- Sc(0001) coating on CeO2(111): ML-r²SCAN+rVV10 (remark: this method failed a lab check) work of separation W_sep 3.32 J/m2
- Cu3Au(111) on LaScO3(001) (orthorhombic perovskite structure): ML-r²SCAN+rVV10 (remark: this method failed a lab check) work of separation W_sep 1.13 J/m2
- AgMg(110) coating on Ni2Si(210): ML-r²SCAN+rVV10 (remark: this method failed a lab check) work of separation W_sep 2.58 J/m2
- Ni(001) coating on Co-terminated CoSi(111): ML-r²SCAN+rVV10 (remark: this method failed a lab check) work of separation W_sep 4.22 J/m2
- V(110) coating on MoSi2(001): ML-r²SCAN+rVV10 (remark: this method failed a lab check) work of separation W_sep 4.85 J/m2
- Ce(001) coating on TaN-terminated ε-TaN-type TaN(11−21): ML-r²SCAN+rVV10 (remark: this method failed a lab check) work of separation W_sep 3.10 J/m2
- Al(001) coating on KBr(110): ML-r²SCAN+rVV10 (remark: this method failed a lab check) work of separation W_sep 0.29 J/m2
- TiN(001) coating on BaO(110): ML-r²SCAN+rVV10 (remark: this method failed a lab check) work of separation W_sep 1.14 J/m2
- Ta(110) on Na2O(111) (antifluorite structure): ML-r²SCAN+rVV10 (remark: this method failed a lab check) work of separation W_sep 0.59 J/m2
- Pb(001) coating on LaScO3(010): ML-r²SCAN+rVV10 (remark: this method failed a lab check) work of separation W_sep 0.94 J/m2
- Pt(111) coating on HfC(001): ML-r²SCAN+rVV10 (remark: this method failed a lab check) work of separation W_sep 3.48 J/m2
- Ba(110) on La2SiO5(−101) (X1 oxyorthosilicate structure): ML-r²SCAN+rVV10 (remark: this method failed a lab check) work of separation W_sep 0.82 J/m2
- Y(0001) coating on NiSi2(111): ML-r²SCAN+rVV10 (remark: this method failed a lab check) work of separation W_sep 3.36 J/m2
- Cu(111) on TaC(110) (rock salt structure): ML-r²SCAN+rVV10 (remark: this method failed a lab check) work of separation W_sep 3.68 J/m2
- Pb(111) on GeO2(100) (rutile structure): ML-r²SCAN+rVV10 (remark: this method failed a lab check) work of separation W_sep 0.42 J/m2
- Ga(010) coating on V2C(110): ML-r²SCAN+rVV10 (remark: this method failed a lab check) work of separation W_sep 3.25 J/m2
- Cd(0001) coating on Ti2N(111): ML-r²SCAN+rVV10 (remark: this method failed a lab check) work of separation W_sep 1.70 J/m2
- Os(0001) coating on Zr-terminated CaZrO3(010): ML-r²SCAN+rVV10 (remark: this method failed a lab check) work of separation W_sep 1.77 J/m2
- Ta(110) on PbWO4(101) (scheelite structure): ML-r²SCAN+rVV10 (remark: this method failed a lab check) work of separation W_sep 1.48 J/m2
- Al3Sc(111) coating on ScPO4(100): ML-r²SCAN+rVV10 (remark: this method failed a lab check) work of separation W_sep 0.69 J/m2
- Co(0001) on B-ended AlB2(10−14) (aluminium diboride structure): ML-r²SCAN+rVV10 (remark: this method failed a lab check) work of separation W_sep 3.57 J/m2
- In(101) coating on YAlO3(100): ML-r²SCAN+rVV10 (remark: this method failed a lab check) work of separation W_sep 0.74 J/m2
- CuZn(110) on NbC(110) (rock salt structure): ML-r²SCAN+rVV10 (remark: this method failed a lab check) work of separation W_sep 3.26 J/m2
- CuAu(101) coating on GaN(10−10): ML-r²SCAN+rVV10 (remark: this method failed a lab check) work of separation W_sep 1.73 J/m2
- Ir(001) coating on B-terminated Ta2B(001): ML-r²SCAN+rVV10 (remark: this method failed a lab check) work of separation W_sep 5.94 J/m2
- NiAl(110) on Sr-ended SrHfO3(010) (orthorhombic perovskite structure): ML-r²SCAN+rVV10 (remark: this method failed a lab check) work of separation W_sep 1.12 J/m2
- Au(001) coating on AlF3(01−12): ML-r²SCAN+rVV10 (remark: this method failed a lab check) work of separation W_sep 0.33 J/m2
- Cu(001) coating on Ti-terminated Ti2SC(0001): ML-r²SCAN+rVV10 (remark: this method failed a lab check) work of separation W_sep 4.10 J/m2
- Mg(0001) on O-ended PdCoO2(0001) (delafossite structure): ML-r²SCAN+rVV10 (remark: this method failed a lab check) work of separation W_sep 4.16 J/m2
- Rh(111) coating on Li2CO3(001): ML-r²SCAN+rVV10 (remark: this method failed a lab check) work of separation W_sep 0.51 J/m2
- Ir(111) coating on YPO4(100): ML-r²SCAN+rVV10 (remark: this method failed a lab check) work of separation W_sep 0.84 J/m2
- Rh(111) coating on Si-terminated Mo3Si(110): ML-r²SCAN+rVV10 (remark: this method failed a lab check) work of separation W_sep 4.59 J/m2